A fitted model's guesses for possibly hypothetical materials (not first-principles results)

ML-r²SCAN run on CaMgSn2S4 [No. 160], temperature: 300 finished: directionally averaged lattice thermal conductivity κ_l at 300 K for a monoisotopic composition (Peierls–Boltzmann equation, r2SCAN) = 1.46 W/m·K
ML-r²SCAN run on Hg8Zn7BeS16 [No. 1], at 300 K finished: κ_L (isotopically pure) = 0.78 W/m·K
ML-r2SCAN+rVV10 run on SmBiO3 [No. 40], at 300 K finished: κ_L (isotopically pure) = 2.91 W/m·K
ML-r²SCAN run on Ga4Se3S [No. 8] finished: directionally averaged lattice thermal conductivity κ_l at 300 K for a monoisotopic composition (Peierls–Boltzmann equation, r2SCAN) = 14.4 W/m·K
ML-r²SCAN run on CoWN2 [No. 186], temperature: 300 finished: directionally averaged lattice thermal conductivity κ_l at 300 K for a monoisotopic composition (Peierls–Boltzmann equation, r2SCAN) = 44 W/m·K
ML-r2SCAN+rVV10 run on Cs2PrBr5 [No. 2], at 300 K finished: κ_L (isotopically pure) = 0.33 W/m·K
ML-r2SCAN+rVV10 run on WP2Se7 [No. 5], temperature: 300 finished: directionally averaged lattice thermal conductivity κ_l at 300 K for a monoisotopic composition (Peierls–Boltzmann equation, r2SCAN) = 1.58 W/m·K
ML-r2SCAN+rVV10 run on La3Pr3Cu6Sb4P4 [No. 220], at 300 K finished: κ_L (isotopically pure) = 2.69 W/m·K
ML-r2SCAN+rVV10 run on RbCuUS3 [Cmcm], at 300 K finished: κ_L (isotopically pure) = 2.77 W/m·K
ML-r²SCAN run on BaAu2GeS4 [C2221], at 300 K finished: κ_L (isotopically pure) = 1.18 W/m·K
ML-r²SCAN run on Rb2ZnF6 [No. 225], at 300 K finished: κ_L (isotopically pure) = 1.07 W/m·K
ML-r2SCAN+rVV10 run on CaBeIn2GeN10 [I-42m] finished: directionally averaged lattice thermal conductivity κ_l at 300 K for a monoisotopic composition (Peierls–Boltzmann equation, r2SCAN) = 4.2 W/m·K